Compound	Method	Remark	ΔEf [eV per atom]
Si–Y–Al–Ti–O–N glass (18.8 at.% Si, 12 at.% Y, 6.8 at.% Al, 2.4 at.% Ti, 38.4 at.% O and 21.6 at.% N)	ML-DFT-r2SCAN	a learned potential made the glass	-2.53
SiSeS glass (atomic ratio Si:Se:S = 5:81:14)	ML-r2SCAN+D3	a learned potential made the glass	0.01
GeSiSeS glass (atomic ratio Ge:Si:Se:S = 24:17:41:18)	ML-r2SCAN+D3	a learned potential made the glass	-0.31
Mg23Ta9Sc9O59 glass	ML-DFT-r2SCAN	a learned potential made the glass	-3.04
GeSiTeSeS glass (atomic ratio Ge:Si:Te:Se:S = 32:7:18:31:12)	ML-r2SCAN+D3	a learned potential made the glass	-0.16
amorphous Si40Sb14Se46	ML-r2SCAN+D3	a learned potential made the glass	-0.19
Ti21.7Si8.5Al3.7O66 glass	ML-DFT-r2SCAN	a learned potential made the glass	-2.93
amorphous S30As70	ML-r2SCAN+D3	a learned potential made the glass	0.03
amorphous Si50Al43Ta7 oxide	ML-DFT-r2SCAN	a learned potential made the glass	-2.98
GeAsSbSeS glass (atomic ratio Ge:As:Sb:Se:S = 22:23:5:6:44)	ML-r2SCAN+D3	a learned potential made the glass	-0.13
amorphous Sb85La15 oxide	ML-DFT-r2SCAN	a learned potential made the glass	-2.00
SiSbSeS glass (atomic ratio Si:Sb:Se:S = 8:25:42:25)	ML-r2SCAN+D3	a learned potential made the glass	-0.25
GeSbTeSe glass (atomic ratio Ge:Sb:Te:Se = 19:29:28:24)	ML-r2SCAN+D3	a learned potential made the glass	-0.04
SiTeSe glass (atomic ratio Si:Te:Se = 29:33:38)	ML-r2SCAN+D3	a learned potential made the glass	-0.19
AsS glass (atomic ratio As:S = 56:44)	ML-r2SCAN+D3	a learned potential made the glass	-0.01
GeAsSeS glass (atomic ratio Ge:As:Se:S = 14:38:26:22)	ML-r2SCAN+D3	a learned potential made the glass	-0.08
SiAsSbTeSe glass (atomic ratio Si:As:Sb:Te:Se = 10:13:15:51:11)	ML-r2SCAN+D3	a learned potential made the glass	-0.01
GeSeS glass (atomic ratio Ge:Se:S = 64:27:9)	ML-r2SCAN+D3	a learned potential made the glass	-0.05
SiAsSe glass (atomic ratio Si:As:Se = 6:7:87)	ML-r2SCAN+D3	a learned potential made the glass	-0.01
GeSiTeSe glass (atomic ratio Ge:Si:Te:Se = 13:12:45:30)	ML-r2SCAN+D3	a learned potential made the glass	-0.09
AsSe glass (atomic ratio As:Se = 22:78)	ML-r2SCAN+D3	a learned potential made the glass	0.04
Si–La–Ti–O–N glass (30.9 at.% Si, 2.9 at.% La, 2.9 at.% Ti, 45.5 at.% O and 17.7 at.% N)	ML-DFT-r2SCAN	a learned potential made the glass	-2.40
amorphous Ge18S63Te19	ML-r2SCAN+D3	a learned potential made the glass	-0.10
amorphous Ge29Ga7Si5O59	ML-r2SCAN+D3	a learned potential made the glass	-2.04
Mg28.4Al9.8Si6.2O55.6 glass	ML-DFT-r2SCAN	a learned potential made the glass	-2.92
Si26.5Y6.5Ti1.4O65.6 glass	ML-DFT-r2SCAN	a learned potential made the glass	-3.08
SiTeSe glass (atomic ratio Si:Te:Se = 25:51:24)	ML-r2SCAN+D3	a learned potential made the glass	-0.08
amorphous Ta59Ge41 oxide	ML-DFT-r2SCAN	a learned potential made the glass	-2.60
Si25.7Ta4.6Ti2.3O67.4 glass	ML-DFT-r2SCAN	a learned potential made the glass	-2.94
amorphous As72Ti21Ta7 oxynitride with 35% N	ML-DFT-r2SCAN	a learned potential made the glass	-1.57
Si29.4Mg2.4Ta2O66.2 glass	ML-DFT-r2SCAN	a learned potential made the glass	-2.91
Si–Al–Ta–O–N glass (22.5 at.% Si, 13.6 at.% Al, 2.7 at.% Ta, 39.8 at.% O and 21.4 at.% N)	ML-DFT-r2SCAN	a learned potential made the glass	-2.24